Properties predicted by machine learning for known or invented materials (not simulated directly)

Within ML-r2SCAN with HSE06's shift, amorphous (B2O3)0.399(SiO2)0.551(P2O5)0.051 (remark: a learned potential made the glass; this method failed a lab check) is found to have an estimated band gap energy by the Tauc method of 8.05 eV.

Within ML-r2SCAN with HSE06's shift, amorphous (SiO2)0.765(Nb2O5)0.235 (remark: a learned potential made the glass; this method failed a lab check) is found to have an estimated band gap energy by the Tauc method of 4.72 eV.

Within ML-r2SCAN with HSE06's shift, amorphous Ga36Ge7Se57 (at.%) (remark: a learned potential made the glass; this method failed a lab check) is found to have an estimated band gap energy by the Tauc method of 1.64 eV.

amorphous (PbO)0.603(MgO)0.339(P2O5)0.058 was studied in ML-r2SCAN with HSE06's shift (remark: a learned potential made the glass; this method failed a lab check), where its estimated band gap energy by the Tauc method equals 3.05 eV.

Within ML-r2SCAN with HSE06's shift, amorphous Sb57Te18S25 (remark: a learned potential made the glass; this method failed a lab check) is found to have an estimated band gap energy by the Tauc method of 0.52 eV.

Within ML-r2SCAN with HSE06's shift, amorphous Zr8Si19Se73 (at.%) (remark: a learned potential made the glass; this method failed a lab check) is found to have an estimated band gap energy by the Tauc method of 1.86 eV.

amorphous Al54Si38P8 oxide was studied in ML-r2SCAN with HSE06's shift (remark: a learned potential made the glass; this method failed a lab check), where its estimated band gap energy by the Tauc method equals 6.38 eV.

Within ML-r2SCAN with HSE06's shift, amorphous 91.3TiO2·8.7Bi2O3 (remark: a learned potential made the glass; this method failed a lab check) is found to have an estimated band gap energy by the Tauc method of 3.78 eV.

amorphous Al81Y10Ni9 oxide was studied in ML-r2SCAN with HSE06's shift (remark: a learned potential made the glass; this method failed a lab check), where its estimated band gap energy by the Tauc method equals 5.01 eV.

Within ML-r2SCAN with HSE06's shift, amorphous Al57Co24Sr19 oxide (remark: a learned potential made the glass; this method failed a lab check) is found to have an estimated band gap energy by the Tauc method of 4.32 eV.

amorphous Ga14Ge9S77 was studied in ML-r2SCAN with HSE06's shift (remark: a learned potential made the glass; this method failed a lab check), where its estimated band gap energy by the Tauc method equals 2.16 eV.

Within ML-r2SCAN with HSE06's shift, amorphous (ZrO2)0.67(SiO2)0.33 (remark: a learned potential made the glass; this method failed a lab check) is found to have an estimated band gap energy by the Tauc method of 5.35 eV.

Within ML-r2SCAN with HSE06's shift, amorphous (Ta2O5)0.468(Sc2O3)0.333(HfO2)0.198 (remark: a learned potential made the glass; this method failed a lab check) is found to have an estimated band gap energy by the Tauc method of 4.86 eV.

amorphous Ge46Sb10Te19Se25 (at.%) was studied in ML-r2SCAN with HSE06's shift (remark: a learned potential made the glass; this method failed a lab check), where its estimated band gap energy by the Tauc method equals 0.49 eV.

Within ML-r2SCAN with HSE06's shift, amorphous (SiO2)0.895(Na2O)0.055(Al2O3)0.05 (remark: a learned potential made the glass; this method failed a lab check) is found to have an estimated band gap energy by the Tauc method of 7.13 eV.

Within ML-r2SCAN with HSE06's shift, amorphous Ti73La27 oxide (remark: a learned potential made the glass; this method failed a lab check) is found to have an estimated band gap energy by the Tauc method of 4.24 eV.

Within ML-r2SCAN with HSE06's shift, amorphous Ga17Si12As5Te66 (at.%) (remark: a learned potential made the glass; this method failed a lab check) is found to have an estimated band gap energy by the Tauc method of 0.87 eV.

Within ML-r2SCAN with HSE06's shift, amorphous Al0.5Si0.5O0.554N0.797 (remark: a learned potential made the glass; this method failed a lab check) is found to have an estimated band gap energy by the Tauc method of 4.82 eV.

Within ML-r2SCAN with HSE06's shift, amorphous Ti62Nb38 oxide (remark: a learned potential made the glass; this method failed a lab check) is found to have an estimated band gap energy by the Tauc method of 4.05 eV.

amorphous Hf0.65Ge0.22La0.13O0.947N0.658 was studied in ML-r2SCAN with HSE06's shift (remark: a learned potential made the glass; this method failed a lab check), where its estimated band gap energy by the Tauc method equals 3.51 eV.

amorphous Si0.63B0.37O0.984N0.554 was studied in ML-r2SCAN with HSE06's shift (remark: a learned potential made the glass; this method failed a lab check), where its estimated band gap energy by the Tauc method equals 5.35 eV.

amorphous (SrO)0.457(SiO2)0.287(TiO2)0.191(Al2O3)0.064 was studied in ML-r2SCAN with HSE06's shift (remark: a learned potential made the glass; this method failed a lab check), where its estimated band gap energy by the Tauc method equals 4.87 eV.

amorphous (Ta2O5)0.504(Al2O3)0.265(BaO)0.23 was studied in ML-r2SCAN with HSE06's shift (remark: a learned potential made the glass; this method failed a lab check), where its estimated band gap energy by the Tauc method equals 4.91 eV.

amorphous (TiO2)0.63(Ga2O3)0.226(La2O3)0.144 was studied in ML-r2SCAN with HSE06's shift (remark: a learned potential made the glass; this method failed a lab check), where its estimated band gap energy by the Tauc method equals 4.39 eV.